Rough figures, taken from calculations and perturbed at random.

[approximate r2SCAN+rVV10] The W_sep for Ag2BaSnSe4(001) (I222)/zinc thiogallate (100) (I-4) is 0.2 J/m^2.
The approximate r2SCAN data give the association energy for (Ti_Mo-V_Mo)^{-} formed from Ti_Mo^{-} + V_Mo^{0} (energy released on pairing) for Ti on Mo's site next to a vacancy of Mo in 2H-MoS2 (P63/mmc) as 0.8 eV.
The approximate HSE06 number for the association energy for Fermi level at the valence band maximum (energy released on pairing) of Si on B's site next to a vacancy of N in h-BN (P63/mmc) is about 0.66 eV.
For Se on the S site next to Ta on the Mo site in 2H-molybdenum disulphide, approximate r2SCAN gives the energy of the lowest-lying structure found with net charge -1 and pair distance 4.61 Å, referenced to the closest pair as about -0.29 eV.
The table lists the approximate HSE06 + SOC conduction band offset (second layer relative to the first layer) for a ZnS0.4375Se0.5625/GaP0.9375Sb0.0625 heterostructure on GaP0.9375Sb0.0625(110) (remark: this method failed a lab check: barrier for electrons) as 0.3 eV.
We report the approximate HSE06 association energy for (Hf_Ga-Li_Ga)^{-} formed from Hf_Ga^{+} + Li_Ga^{2-} (energy released on pairing) for Hf on the Ga site next to Li on the Ga site in beta-gallium(III) oxide as about 1.0 eV.
The value we adopt for the approximate PBE0 association energy for (Mg_Zn-N_O)^{5+} formed from Mg_Zn^{0} + N_O^{5+} (energy released on pairing) of Mg on the Zn site next to N on the O site in InGaZnO4 (IGZO) (P2/m, chemically ordered alloy) (remark: Mg_Zn–N_O(+5) has rearranged away from the named sites; Mg_Zn–N_O(+5) may not be converged; N_O(+5) may not be converged) is -0.25 eV.
The entry for S diffusing interstitially in diamond-cubic silicon (Fd-3m, neutral) records the approximate HSE06 energy barrier for three-dimensional migration as about 1.27 eV.
The value we adopt for the approximate r2SCAN highest transition state energy for dopant hopping of diffusion of the Ge_Si-V_Si complex in 4H-silicon carbide (P6_3mc, -2 charge state, unpaired electrons: 2) is 2.74 eV.
Based on approximate r2SCAN+rVV10 with HSE06 band edges, the conduction band offset (top layer relative to the bottom layer) for the 2D heterostructure antimonene/bismuth oxybromide (remark: unreliable, as it has next to no gap) is estimated at 1.41 eV.
The approximate r2SCAN (VASP, relaxed, k points: 6, spin orbit: False) prediction for the change in n-type Schottky barrier height of As substituting for Si in plane 5 (site 1, 4 Si neighbors) at the a-Pt0.50Si0.50/Si interface, sample 3 is about -1.3 eV.
Within approximate r2SCAN+rVV10 with HSE06 band edges, the valence band offset (film relative to the substrate) for Pmc21 ScAlN2(100) [wurtzite (11-20)] on P-4m2 InGaSb2(100) [zincblende (110)] comes to about -1.9 eV.
Going by approximate r2SCAN, the migration energy barrier along the [0 0 1] direction for Co diffusing interstitially in polar orthorhombic hafnia (Pca2_1, +3 charge state) (remark: At the highest saddle the closed shell isn't the lowest electronic state; If the spin changes on the way, to 4 unpaired electrons, the barrier in r2SCAN could be as low as 2.86 eV; If the spin changes on the way, to 4 unpaired electrons, the barrier in HSE06 could be as low as 2.84 eV; If the spin changes on the way, to 2 unpaired electrons, the barrier in r2SCAN in the smaller cell could be as low as 3.11 eV) should be about 3.47 eV.
